The (10-10) surface of SrY4Si3O13 in P-3 was studied in ML-r²SCAN, where its VBM depth below vacuum equals 6.11 eV. The (10-10) surface of TiNbGeC in P-6m2 was studied in ML-r²SCAN, where its E_vac − E_F equals 3.94 eV. Ca2SiSnAs4 in C2/c was studied in ML-r²SCAN, where its clamped-ion permittivity ε_∞ computed with the r2SCAN functional equals 10.8. CdTe(001) contacted by ScB12 was studied in ML-r²SCAN with HSE06 band edges (remark: this method failed a lab check), where its electron injection barrier equals 0.29 eV. Within ML-r²SCAN with HSE06 band edges, Sn vacancy in SnV2Se6 in C2/c (in the growth that favours it most) (remark: further charges may be stable) is found to have a formation energy for E_F in the middle of the band gap of 1.17 eV. Within ML-r²SCAN, monoclinic NaSmV2P2O12 in P21/c is found to have a static k value of 11.2. glassy Al0.5Si0.39B0.11O1.695 was studied in ML-r²SCAN+rVV10 (remark: a learned potential made the glass), where its formation energy relative to the pure elements equals -3.00 eV per atom. amorphous Si63Ti15Zr11Y11 oxide was studied in ML-r²SCAN+rVV10 (remark: a learned potential made the glass), where its tensile modulus equals 75 GPa.